Estimated by a model fitted to DFT

Crystal, Functional, Remark, Interface separation energy [J/m²]
TiC(100) deposited on BaHfN2(001), surrogate r²SCAN+rVV10, this method failed a lab check: work of separation, 1.16
Pd5B2(100) deposited on GaAs(110), surrogate r²SCAN+rVV10, this method failed a lab check: work of separation, 1.75
AlGaN2(010) [wurtzite (10-10)] deposited on LiTa3O8(010), surrogate r²SCAN+rVV10, -, 1.99
Pnma NiSi(001) on P213 OsSi(100), surrogate r²SCAN+rVV10, this method failed a lab check: work of separation, 3.76